| crystal | symmetry | method | compression modulus [GPa] |
|---|---|---|---|
| HgInCrS4 | Imma, orthorhombic | ML-r²SCAN+rVV10 | 82 |
| ZrGeO3 | R-3 | ML-r2SCAN meta-GGA | 29 |
| Zr23Sc16In3N24 | R-3m, rhombohedral | ML-r2SCAN meta-GGA | 165 |
| Bi2PdH3 | Cmcm, orthorhombic | ML-r2SCAN meta-GGA | 47 |
| Cu2AuInTe4 | I-42m, tetragonal | ML-r²SCAN+rVV10 | 60 |
| Zr6Ta2Si9Mo6 | P4/mbm, tetragonal | ML-r2SCAN meta-GGA | 195 |
| C14H8Cl2O2 | P2_1, monoclinic | ML-r²SCAN+rVV10 | 13 |
| Ni8PdSc3Ir4O32 | P2, monoclinic | ML-r2SCAN meta-GGA | 183 |